README: all listed values are machine-learned estimates of what the stated method would give and should not be cited as calculations or measurements. Some random noise has been added.

Here the interface segregation energy (referenced to the dopant inside the semiconductor, negative if the best interface site attracts it) for Li on Si(111) with an extra Pd atom between lattice sites at the interface (remark: an idealized interface) is given by ML-predicted r2SCAN as about -1.5 eV.
Turning to W at an interstitial site at the boundary between Si(001) and a film of TiPt3 (remark: an idealized interface), the ML-predicted r2SCAN segregation energy (dopant energy at the best interface site minus that inside the semiconductor) amounts to -1.51 eV.
For one C atom in place of a host Si atom at the interface of Si(111) with an overlayer of Ca2N (remark: an idealized interface), ML-predicted r2SCAN gives the interfacial dopant segregation energy as -0.3 eV.
[ML-predicted r2SCAN] The segregation energy (best interface site versus semiconductor bulk, negative values favour pile-up) for a single Ag interstitial at the buried interface of amorphous PrYO3-covered Ge(001) (remark: an idealized interface; a learned potential made the glass) is -1.25 eV.
The ML-predicted r2SCAN value of the dopant segregation energy for the CuAl/Si(001) interface with the In_Si substitutional defect (remark: an idealized interface) is -1.56 eV.
Question: For N occupying one Si site at the buried interface of AuCu3-covered Si(001) (remark: an idealized interface), what is the interfacial dopant segregation energy in ML-predicted r2SCAN? Answer: -1.5 eV.
Applied to the Bi-on-Ge substitution at the interface of Nb3Au2 on Ge(001) (remark: an idealized interface), ML-predicted r2SCAN gives the segregation energy (dopant energy at the best interface site minus that inside the semiconductor) as -1.1 eV.
ML-predicted r2SCAN predicts the segregation energy (best interface site versus semiconductor bulk, negative values favour pile-up) for Te occupying one Si site at the interface of Si(001) with an overlayer of Y2Au (remark: an idealized interface) to be about -3.5 eV.
The minimum segregation energy (interface minus semiconductor interior, at the most favourable site) that ML-predicted r2SCAN assigns to the N-on-Si substitution at the buried interface of PtGe (MnP type)-covered Si(111) (remark: an idealized interface) is about -1.6 eV.
Method: ML-predicted r2SCAN; property: interface segregation energy (lowest-energy interface site minus semiconductor bulk site); structure: an extra F atom between lattice sites sitting between the Ti2Pd3 film and the SiGe(001) surface (remark: an idealized interface); value: -0.68 eV.
